Surrogate-model predictions

According to estimated r²SCAN+rVV10, orthorhombic Ag3Sn(001) on cubic YH2(111) has a W_sep of 1.42 J m⁻².

According to estimated r²SCAN+rVV10, rock-salt InTe(110) on chalcopyrite CuAlTe2(001) (remark: this method failed a lab check: work of separation) has a W_sep of 0.44 J m⁻².

According to estimated r²SCAN+rVV10, hexagonal Ta2GaC(0001) on cubic LaNi2(110) has a W_sep of 4.1 J m⁻².

According to estimated r²SCAN+rVV10, Im-3m Fe(110) on P6422 TaSi2(10-11) has a W_sep of 4.19 J m⁻².

According to estimated r²SCAN+rVV10, tetragonal VNi3(112) on hexagonal MoC(11-20) has a W_sep of 4.93 J m⁻².

According to estimated r²SCAN+rVV10, cubic ZrN(100) on tetragonal PdHg(101) has a W_sep of 2.08 J m⁻².

At the estimated r²SCAN+rVV10 level, fcc Au(110) on α-BaCu2S2(100) (remark: this method failed a lab check: work of separation) shows a W_sep of 1.78 J m⁻².

According to estimated r²SCAN+rVV10, tetragonal TiAl3(001) on rock-salt GdSb(100) has a W_sep of 2.18 J m⁻².

At the estimated r²SCAN+rVV10 level, P4/nmm LaCuOS(001) on F-43m CdS(110) shows a W_sep of 0.83 J m⁻².

According to estimated r²SCAN+rVV10, cubic LaRh2(100) on tetragonal MoSi2(110) has a W_sep of 3.52 J m⁻².

According to estimated r²SCAN+rVV10, antiperovskite Ti3InN(100) on cubic TaN(100) has a W_sep of 2.92 J m⁻².

At the estimated r²SCAN+rVV10 level, K(110) bonded to CaF2(110) (remark: this method failed a lab check: a work of adhesion's change between two substrates) shows a W_sep of 0.39 J m⁻².

According to estimated r²SCAN+rVV10, trigonal Pr2O3(01-11) on fluorite ThO2(110) has a W_sep of 1.27 J m⁻².

At the estimated r²SCAN+rVV10 level, cubic ZrRh3(110) on monoclinic V2O5(001) (remark: this method failed a lab check: work of separation) shows a W_sep of 2.54 J m⁻².

At the estimated r²SCAN+rVV10 level, fcc Pd(110) on cubic YN(100) (remark: this method failed a lab check: work of separation) shows a W_sep of 2.24 J m⁻².

At the estimated r²SCAN+rVV10 level, cubic LuPd(110) on cubic Ca3SnO(110) (remark: this method failed a lab check: work of separation) shows a W_sep of 1.28 J m⁻².

According to estimated r²SCAN+rVV10, Cu3Au(111) bonded to α-cristobalite-type SiO2(001) (remark: this method failed a lab check: a work of adhesion's change between two substrates) has a W_sep of 1.54 J m⁻².

At the estimated r²SCAN+rVV10 level, Fm-3m VN(100) on P213 RhSi(100) shows a W_sep of 1.75 J m⁻².

According to estimated r²SCAN+rVV10, bcc V(110) on rhombohedral CaPtF6(01-12) (remark: this method failed a lab check: work of separation) has a W_sep of 5.04 J m⁻².

At the estimated r²SCAN+rVV10 level, cubic SrO(100) on scheelite CaWO4(001) shows a W_sep of 0.71 J m⁻².

According to estimated r²SCAN+rVV10, Fd-3m MgCu2(111) on P63/mmc WSe2(0001) (remark: this method failed a lab check: work of separation) has a W_sep of 0.87 J m⁻².

At the estimated r²SCAN+rVV10 level, Ti(0001) bonded to W5Si3(101) (remark: this method has passed no lab check, and failed one on pairs that react) shows a W_sep of 4.91 J m⁻².

According to estimated r²SCAN+rVV10, Fm-3m Ni(100) on I4/mmm PbF4(001) (remark: this method failed a lab check: work of separation) has a W_sep of 2.64 J m⁻².

According to estimated r²SCAN+rVV10, Ni(001) bonded to Nb2C(0001) (remark: this method has passed no lab check, and failed one on pairs that react) has a W_sep of 5.35 J m⁻².